Estimates from a network trained on simulations (not simulated directly):

formula, symmetry, case, functional, remark, result
gold manganese telluride AuMn2Te, "R-3m, rhombohedral", -, ML-r²SCAN+rVV10, -, interband imaginary permittivity ε″ at 0.75 eV 13
"melt-quenched amorphous ZnYON (37.1 at.% Zn, 15.1 at.% Y, 23.9 at.% O and 23.9 at.% N)", -, -, ML-r²SCAN with HSE06's shift, a learned potential made the glass; this method failed a lab check, real part of the refractive index at 633 nm 2.35
In2Al intermetallic, "C2/m, monoclinic", -, ML-r²SCAN, -, atomic volume 23 Å³/atom
strontium silver aluminum germanide Sr2Ag4AlGe3, "P-4m2, tetragonal", -, ML-r²SCAN, -, minimum unscreened plasma frequency 4.3 eV
YBa2 intermetallic, "Imma, orthorhombic", -, ML-r²SCAN, -, B/G 1.7
AuLa2Te6, C2/m, -, ML-r²SCAN+rVV10, -, cohesive energy (E_coh) 4.1 eV/atom
rubidium silver uranium sulfide RbAgU2S5, "I4/mcm, tetragonal", temperature: 300 K, ML-r²SCAN, -, median velocity of the phonons responsible for heat conduction 1.8 km s⁻¹
C4H4N8, P21/c, -, ML-HSE, -, estimated Eg^dir 3.9 eV
In3Bi2Se, Immm, -, ML-r²SCAN+rVV10, -, reflectance at 450 nm 63 %
Sc2CuAg intermetallic, "Pmma, orthorhombic", -, ML-r²SCAN, -, cohesive energy (E_coh) 4.0 eV/atom
TiGeSe3, "R-3, rhombohedral", temperature: 300 K, ML-r²SCAN+rVV10, -, heat-capacity-weighted anharmonic phonon linewidth as a percentage of frequency 2.4
RaSiN2, "I-42d, tetragonal", -, ML-r²SCAN shifted to the HSE06 gap + spin-orbit coupling, -, η_max of an ideal 0.5 μm thick solar cell (direct transitions only) 1 %
rubidium chromium tin sulfide RbCrSnS4, "Imma, orthorhombic", -, ML-r²SCAN shifted to the HSE06 gap, -, index of refraction n for 589 nm light 2.6
Bi2NiGeO6, "R3, rhombohedral", -, ML-r²SCAN, -, effective g33 along the optimum direction 99 mV m/N
La6Ir3Ag intermetallic, "P21/m, monoclinic", -, ML-r²SCAN, -, "resistivity × MFP, worst axis 54 ×10⁻¹⁶ Ω m²"
Sr2GeTe2Se2, "P21/m, monoclinic", -, ML-r²SCAN+rVV10, -, hydrostatic bulk modulus 33 GPa